These calculated values have been blurred a little, so none is exact.

Approximate HSE06 | a Sn_{Ga}-C_{Ga} pair in wurtzite GaN (No. 186) | binding energy E_b for C_{Ga} (q = +1) + Sn_{Ga} (q = +1) -> (C_{Ga}–Sn_{Ga}) (q = +2) (isolated defects minus complex) | about -0.41 eV
Modelling a H_{i}-Va_{C} pair in diamond (C) with approximate HSE06, one finds that the binding energy E_b for Va_{C} (q = -1) + H_{i} (q = -1) -> (Va_{C}–H_{i}) (q = -2) (isolated defects minus complex) is about 5.98 eV.
Q: What is the approximate PBE0 binding energy E_b for S_{O} (q = 0) + N_{i} (q = -1) -> (S_{O}–N_{i}) (q = -1) (isolated defects minus complex) for a N_{i}-S_{O} pair in monoclinic HfO2 (No. 14) (remark: S_O–N_i(-1) can rearrange into a lower defect; S_O–N_i can rearrange into a lower defect; N_i can rearrange into a lower defect; a level of S_O–N_i may be missing)? A: about -0.07 eV.
Approximate HSE06 predicts the binding energy E_b for Fermi level at the valence band maximum (isolated defects minus complex) for a Sb_{Sn}-Sb_{Sn} pair in rutile SnO2 to be about -0.4 eV.
In the case of an Y_{Al}-Si_{Al} pair in wurtzite AlN (No. 186), the binding energy E_b for Si_{Al} (q = +1) + Y_{Al} (q = 0) -> (Si_{Al}–Y_{Al}) (q = +1) (isolated defects minus complex) from approximate r2SCAN is 0.4 eV.
What does approximate r2SCAN give for the binding energy E_b for Ca_{La} (q = -1) + Va_{Al} (q = -3) -> (Ca_{La}–Va_{Al}) (q = -4) (isolated defects minus complex) of a Va_{Al}-Ca_{La} pair in rhombohedral perovskite LaAlO3? -0.32 eV.
Note on Al on Si's site next to S on O's site in α-quartz SiO2 (P3221): binding energy E_b for Al_{Si} (q = 0) + S_{O} (q = +1) -> (Al_{Si}–S_{O}) (q = +1) (isolated defects minus complex) with approximate PBE0 is 2.03 eV.
Going by approximate HSE06, the binding energy E_b for Fermi level at the conduction band minimum (isolated defects minus complex) for C on Si's site next to interstitial F in diamond cubic Si (Fd-3m) should be about 0.25 eV.
For reference, the approximate r2SCAN binding energy E_b for Mg_{Ga} (q = -1) + O_{P} (q = 0) -> (Mg_{Ga}–O_{P}) (q = -1) (isolated defects minus complex) for Mg on Ga's site next to O on P's site in zinc-blende GaP (F-43m) is about 0.9 eV.
Approximate r2SCAN | a C_{O}-Be_{Ga} pair in β-Ga2O3 (remark: Be_Ga–C_O(+5) has rearranged away from the named sites; Be_Ga–C_O(+5) may not be converged) | binding energy E_b for Be_{Ga} (q = +1) + C_{O} (q = +4) -> (Be_{Ga}–C_{O}) (q = +5) (isolated defects minus complex) | 4.4 eV
